{"compound": "Os(0001) on SrSnO3(001) (orthorhombic perovskite structure)", "method": "ML-r²SCAN+rVV10 with HSE06 band edges", "electron barrier [eV]": 0.41}
{"compound": "Pt(111) on KCl(001) (rock salt structure)", "method": "ML-r²SCAN+rVV10 with HSE06 band edges", "electron barrier [eV]": 3.73}
{"compound": "film of Rh(111) on CaMoO4(112)", "method": "ML-r²SCAN+rVV10 with HSE06 band edges", "electron barrier [eV]": 1.03}
{"compound": "K(110) on CdF2(110) (fluorite structure)", "method": "ML-r²SCAN+rVV10 with HSE06 band edges", "electron barrier [eV]": -0.23}
{"compound": "film of Pb(111) on Bi2O3(−101)", "method": "ML-r²SCAN+rVV10 with HSE06 band edges", "electron barrier [eV]": 1.37}
{"compound": "film of CoAl(110) on corundum-type In2O3(11−20)", "method": "ML-r²SCAN+rVV10 with HSE06 band edges", "electron barrier [eV]": -0.66}
{"compound": "film of Rh(111) on YVO4(110)", "method": "ML-r²SCAN+rVV10 with HSE06 band edges", "electron barrier [eV]": 0.65}
{"compound": "film of Au(001) on LiF(110)", "method": "ML-r²SCAN+rVV10 with HSE06 band edges", "electron barrier [eV]": 6.49}